Compound & Symmetry & System & Functional & Remark & Result \\
\hline
In$_{0.1875}$Ga$_{0.8125}$N/ZnO, strained to GaN (10$\bar{1}$0) & - & - & ML-HSE06+SOC & this method failed a lab check & electron barrier from the first layer into the second 0.12 eV \\
YSc$_{10}$Co$_{3}$Ni$_{5}$ & P222, No. 16 & - & ML-r2SCAN meta-GGA & - & phonon-limited resistivity at 300 K 79 μΩ cm \\
Ca$_{2}$Bi$_{2}$(PO$_{4}$)$_{3}$Cl & Cm, No. 8 & - & ML-r2SCAN meta-GGA & - & mean lattice thermal conductivity with one isotope of each element at 300 K by the Boltzmann equation in r2SCAN 1.32 W/(m K) \\
BiNbF$_{6}$ & R$\bar{3}$m, No. 166 & - & ML-r2SCAN meta-GGA & - & shear modulus 13.2 GPa \\
RbCa4CuSiTe3 & Pnc2 & (100) surface, from the bulk band edges & ML-r2SCAN meta-GGA & - & ionization energy 3.12 eV \\
a-ZrO$_{2}$/MgNb interface, with 7 O/nm² at the interface & - & - & ML-r2SCAN meta-GGA & a learned potential made the glass; this method failed a lab check & effective work function 3.53 eV \\
RhPdBe$_{2}$ & Fm$\bar{3}$m, No. 225 & - & ML-r2SCAN meta-GGA & - & plasma frequency 6.76 eV \\
La2HfO2C2 & I4/mmm & - & ML-r2SCAN meta-GGA & without LO-TO splitting & highest zone-center phonon 1014 cm⁻¹ \\
Sc$_{15}$Tl$_{3}$SnAu$_{6}$ & Pm, No. 6 & (010) face & ML-r2SCAN meta-GGA & - & work function 3.66 eV \\
orthorhombic TiSi (110)/monoclinic La$_{2}$Si$_{2}$O$_{7}$ (011) junction & - & - & ML-r²SCAN+rVV10 & this method failed a lab check & work of separation 1.16 J/m² \\
Y$_{2}$Mg$_{3}$P$_{4}$ & P2/m, No. 10 & - & ML-r2SCAN meta-GGA & - & shear modulus 48.6 GPa \\
monolayer ZrSe$_{2}$ on a Bi (0001) electrode & - & - & ML-r²SCAN+rVV10 & - & unrelaxed work of separation 0.33 J/m² \\
Eu12YIn3O4 & Pm-3m & (211) surface & ML-r²SCAN+rVV10 & - & surface energy 0.92 J/m² \\
a-Sb$_{18}$Te$_{25}$Se$_{40}$S$_{17}$ (at.%) & - & - & ML-r²SCAN+D3 & a learned potential made the glass & formation energy -0.01 eV/atom \\
Cs4Th7UI20 & P1 & - & ML-r²SCAN+rVV10 & - & predicted band gap 0.26 eV \\
Co (0001) deposited on MgWO$_{4}$ (010) & - & - & ML-r²SCAN+rVV10 with HSE06 band edges & - & electron barrier 0.75 eV \\
LaAgSe2 & P21/c & (100) surface & ML-r²SCAN+rVV10 & - & ionization energy 5.64 eV \\
ordered HgTe$_{0.875}$Se$_{0.125}$ & P$\bar{4}$2m, No. 111 & - & ML-HSE06 hybrid DFT & - & predicted band gap 0.07 eV \\
YPd₂Tm & No. 225 & (331) surface plane & ML-r2SCAN meta-GGA & - & work function 3.21 eV \\
TlIn$_{7}$S$_{8}$ & R3m, No. 160 & - & ML-r²SCAN+rVV10 & - & hole mass 0.78 m_e \\
In2Si3O9 & P63/m & P on Si's site & an ML model of the study of a defect (r²SCAN, against HSE06's band edges, with one trapped carrier's self-interaction removed) & further charges may be stable & defect's formation energy in mid-gap, under the growth that favours it -0.45 eV \\
Hf$_{3}$Ge$_{2}$/CdSe (000$\bar{1}$) interface & - & - & ML-r2SCAN meta-GGA & - & interface energy -0.10 J/m² \\
CuTe/InAs (001) interface & - & - & ML-r2SCAN meta-GGA & - & interface energy 0.39 J/m² \\
a-Na$_{2}$O–TeO$_{2}$ (40.8 mol% Na$_{2}$O, 59.2 mol% TeO$_{2}$) & - & - & ML-r²SCAN+rVV10 & a learned potential made the glass & density 4.36 g/cm³ \\